Properties predicted by machine learning for known or invented materials (not simulated directly)

ML-r²SCAN gives the (100) surface of Na2Li4Ti3Se9 (Cmc21) (from the bulk band edges) an ionization potential of 5.36 eV.
ML-r2SCAN+rVV10 predicts that the (10-11) surface of SrMg2Sb2 (P-3m1) (from the bulk band edges) has an ionization potential of 3.91 eV.